Estimates, from a fitted model

For each compound: ML-estimated volume per atom [Å³ per atom]; ML-estimated bulk modulus [GPa]
Na4Ga2Te2O9 is 14.5 46.9
PtMo6Cl14 is 24 23.4
TlFeSe3 is 25 27.1
Cs2Mg3O4 (Ibam) is 16.6 62
Li12Ga3Ge4 is 15.8 39.5
K3AlN2 is 19.3 43.2
Sr2Bi2O2S3 is 23 47.0
TaH5 is 7.3 57
Li2NbAgO4 is 11.2 93
V6Si2Ge3W3O34 is 13.9 59
Cr3Sn5F19 is 15.0 28.8
DyNi3Ge2 is 14.8 131
Rb3Mn8N11 is 14.4 67
LiPO2 is 12.3 36.3
Fe3Co2Si3O12 is 10.3 150
Rb10LaIn3S11 is 32 22.0
Cs3PbCl5 (Pnma) is 37 12.0
SrAg4P3 is 19.6 69
In5Te5Br is 33 27.4
BaV2H8O2 is 10.2 31.7
AuPH15C6Cl3 is 11.9 9.1
Pb0.09Sn0.91S0.92 is 25 35.0
Ni2H18C3I7N9 is 15.8 13.4
Tl0.8K1.2NaCrF6 is 15.0 45.2